Approximate values from a learned model for real and hypothetical materials (not simulated directly).

TaInBr5 (space group P21/m, #11) was studied in ML-r2SCAN+rVV10, where its hole mass equals 4.2 m_e. ZnCuScTe3 (space group Cmcm, #63) was studied in ML-r2SCAN, where its static dielectric constant equals 22.0. Within ML-r2SCAN+rVV10, Sr2Ca(PO4)2 (0001) (space group R-3m, #166) is found to have an ionization energy of 4.63 eV. glassy Te27.5Sc11.8O36.4N24.3 was studied in ML-r2SCAN (remark: a learned potential made the glass), where its formation energy equals -1.39 eV/atom. Sr3Ca3Te2S4 (space group Cmce, #64) was studied in ML-r2SCAN, where its mean electron effective mass equals 0.48 m_e. the α-Ti2Se(100)/NaCl-type InTe(111) interface, fit 3 was studied in ML-r2SCAN+rVV10 (remark: this method failed a lab check), where its work of separation equals 1.86 J/m². Within an ML model of a dielectric-dependent hybrid + SOC, the junction between β-(Al0.375Ga0.625)2O3 and β-Lu0.75In0.5Ga0.75O3 (substrate: β-Al0.5Ga1.5O3(010)) (remark: this method failed a lab check) is found to have an electron barrier from the first layer into the second of -0.88 eV. Within ML-r2SCAN, Ta10V5Ge21 (space group R-3m) is found to have a shear modulus of 107 GPa. Within ML-r2SCAN, AgYO2 (space group C2/c) is found to have a mean electron effective mass of 0.68 m_e. Within ML-HSE06, Mg2PbGeN4 (space group I-42m, #121) is found to have an electronic permittivity of 5.96. amorphous Sn62Si23Ga15 oxide was studied in ML-r2SCAN with HSE06's shift (remark: a learned potential made the glass; this method failed a lab check), where its estimated Tauc gap equals 2.85 eV. the a-Al2O3–Lu3Ni interface was studied in ML-r2SCAN (remark: a learned potential made the glass), where its unrelaxed work of separation equals 3.91 J/m². The N_S defect in CuGaSSe (space group I212121, #24) was studied in an ML model of the study of a defect (r2SCAN+rVV10, against HSE06's band edges) (remark: further charges may be stable), where its defect's formation energy in mid-gap, under the growth that favours it equals 1.73 eV. MnPtAl (space group P-62m) was studied in ML-r2SCAN, where its formation energy equals -0.79 eV/atom. Within ML-r2SCAN+U, CdIrF6 (space group P21, #4) (temp. 300 K) is found to have an isotopically pure lattice thermal conductivity of 1.65 W/(m K). Within ML-r2SCAN+rVV10 with HSE06 band edges, the 1L-BiOBr/TiS2 interface (remark: this method failed a lab check) is found to have an electron barrier of 1.07 eV. Li on Ca's site in CaSiN2 (space group Pbca) was studied in ML-r2SCAN with HSE06 band edges (remark: further charges may be stable), where its transition level above valence band (0/-1) equals 0.59 eV. Within ML-r2SCAN, Ca6Hf2TiN8 (space group C2/m, #12) is found to have a static dielectric constant of 88. Rb2Cu2HgTeS2 (space group Pmmn, #59) was studied in ML-r2SCAN+rVV10 (remark: without LO-TO splitting), where its highest zone-center phonon frequency equals 345 cm-1. Within ML-HSE06, CsWAsO6 (space group Ima2, #46) is found to have an estimated band gap of 4.07 eV. glassy GeSbSeS (atomic ratio Ge:Sb:Se:S = 21:33:12:34) was studied in ML-r2SCAN+rVV10 (remark: a learned potential made the glass), where its density equals 4.50 g/cm³. Li3MnSc3S8 (space group R-3m, #166) was studied in ML-r2SCAN, where its hole mass equals 0.83 m_e. TaRu11O48 (space group P1, #1) was studied in ML-r2SCAN+rVV10, where its bulk modulus equals 16.9 GPa. Within ML-DD-RSH-CAM, Ho2TiO5 (space group Cmcm, #63) (remark: 4f levels left out) is found to have an estimated band gap of 6.44 eV.